Estimates for ideal, clean interfaces

{"formula": "cubic TaN(100) covered by YPd₃(100)", "xc": "ML-r2SCAN+rVV10", "work of separation per unit area [J m⁻²]": 2.7}
{"formula": "zinc-blende BN(111)A covered by Ta₂N(0001)", "xc": "ML-r2SCAN+rVV10", "remark": "this method failed a lab check: work of separation", "work of separation per unit area [J m⁻²]": 5}
{"formula": "Pd₂Ge(11-21) covered by Y₂BiO₂(101)", "xc": "ML-r2SCAN+rVV10", "work of separation per unit area [J m⁻²]": 1.4}
{"formula": "TaB₂(10-12) covered by Mo₂C(111)", "xc": "ML-r2SCAN+rVV10", "work of separation per unit area [J m⁻²]": 4.7}
{"formula": "TiAl₃(101) covered by TaN(10-11) (P-6m2)", "xc": "ML-r2SCAN+rVV10", "work of separation per unit area [J m⁻²]": 3.4}
{"formula": "SnSe₂(0001) covered by Pd₄S(100)", "xc": "ML-r2SCAN+rVV10", "remark": "this method failed a lab check: work of separation", "work of separation per unit area [J m⁻²]": 1.6}
{"formula": "Pm-3m SrTl(110) on I4/mmm OsAl2(001)", "xc": "ML-r2SCAN+rVV10", "remark": "this method failed a lab check: work of separation", "work of separation per unit area [J m⁻²]": 1.7}
{"formula": "ZrSe₂(0001) covered by TlCl(110)", "xc": "ML-r2SCAN+rVV10", "work of separation per unit area [J m⁻²]": 0.3}
{"formula": "P₂O₅(100) covered by AlInAs₂(100) [zincblende (110)]", "xc": "ML-r2SCAN+rVV10", "work of separation per unit area [J m⁻²]": 0.3}
{"formula": "MnAl(001) covered by TaN(11-20) (P-62m)", "xc": "ML-r2SCAN+rVV10", "work of separation per unit area [J m⁻²]": 3.5}
{"formula": "Dy(0001) covered by Pm(0001)", "xc": "ML-r2SCAN+rVV10", "work of separation per unit area [J m⁻²]": 2.2}
{"formula": "CsPbF₃(110) covered by Sc₅Si₃(10-10)", "xc": "ML-r2SCAN+rVV10", "remark": "this method failed a lab check: work of separation", "work of separation per unit area [J m⁻²]": 1.4}
{"formula": "ZrB₂(11-20) covered by PdSi(011)", "xc": "ML-r2SCAN+rVV10", "work of separation per unit area [J m⁻²]": 3.8}
{"formula": "Pm-3m HoHg(111) on P6/mmm LaGa2(0001)", "xc": "ML-r2SCAN+rVV10", "work of separation per unit area [J m⁻²]": 2.4}
{"formula": "Zr₂InN(0001) covered by HfC(100)", "xc": "ML-r2SCAN+rVV10", "work of separation per unit area [J m⁻²]": 3.3}
{"formula": "SrTl(111) covered by Cu₃Sn(100)", "xc": "ML-r2SCAN+rVV10", "work of separation per unit area [J m⁻²]": 1.7}